All results below come from a machine-learned surrogate that estimates what the named method would give; none is a calculation or measurement. Some random noise has been added.

The ML-estimated hybrid DFT (HSE06) prediction for the pair binding energy (> 0 is attractive) for neutral defects of a fluorine–chromium defect pair (Fᵢ–Crᵢ) in diamond-cubic germanium is 0.65 eV.
In this work, the film-substrate work of separation (including relaxation, with the impurity remaining on the surface where it is more stable) for tin(100)/vanadium carbide (001) with a sheet density of 1.0e15 P atoms per cm² between film and substrate (remark: this method has passed no lab check, and failed one on pairs that react) at the ML-estimated r2SCAN+rVV10 level is about 0.3 J/m².
The ML-estimated hybrid DFT (HSE06) result for the Eb (positive means attraction) for neutral defects of the Te_Si-F_i associate in diamond cubic silicon is about 1.3 eV.
Applied to the nitrogen-barium pair (N(O)–Ba(Ti)) in anatase titanium dioxide (I4_1/amd), ML-estimated hybrid DFT (HSE06) gives the Eb (positive means attraction) for neutral defects as 0.91 eV.
In ML-estimated DFT (r2SCAN), the segregation energy (energy change on moving the dopant from inside the semiconductor to its most stable interface site) associated with the hafnium digermanide (C49)/germanium(001) interface with Se substituting for Ge (remark: an idealized interface) is -3.45 eV.
Using ML-estimated DFT (r2SCAN), we find that the segregation energy (minimum dopant energy over interface sites minus its energy within the semiconductor) for a substitutional S atom at the boundary between germanium(001) and a film of copper (remark: an idealized interface) is -2.4 eV.
For Ru on Si's site next to Y on Si's site in zinc-blende SiGe (F-43m, an ordered alloy), we find the ML-estimated hybrid DFT (HSE06) pair binding energy for neutral defects (isolated defects minus complex) to be about 0.86 eV.
For a system consisting of the ruthenium(0001)/tantalum monoboride (111) junction incorporating Ti at 0.60 monolayer coverage (remark: not checked against measurements), the ML-estimated DFT (r2SCAN) relaxed separation energy per unit area is 4.5 J/m².
The ML-estimated hybrid DFT (HSE06) number for the full dissociation energy (cost of separating the cluster into a vacancy and individual dopants, all neutral) of the dopant-decorated vacancy NZnV in Ge is about 2.40 eV.
Property: segregation energy (energy change on moving the dopant from inside the semiconductor to its most stable interface site); system: an extra Ag atom between lattice sites at the interface between TiCu and silicon(001) (remark: an idealized interface); ML-estimated DFT (r2SCAN) value: about -2.62 eV.
ML-estimated hybrid DFT (HSE06) puts the binding energy (neutral defects, positive if bound) for Pt in an interstitial position next to a Pt substitutional on Si in zircon-type ZrSiO4 at 5.8 eV.
With exchange and correlation described by ML-estimated DFT (r2SCAN), the interfacial segregation energy (energy at the preferred interface site, taking the semiconductor interior as zero) for O at an interstitial site at the interface between titanium nitride and silicon(111) (remark: an idealized interface) is -1.2 eV.
In the case of the dopant-decorated vacancy Se2SnV in diamond cubic Si (Fd-3m), the total association energy (energy released when the vacancy and all dopants come together, all species neutral) from ML-estimated hybrid DFT (HSE06) is 6.4 eV.
Using ML-estimated hybrid DFT (HSE06), we find that the binding energy (neutral defects, energy cost of separating the pair) for Ag on Ge's site next to C on Ge's site in diamond-cubic Ge (Fd-3m) is 0.7 eV.
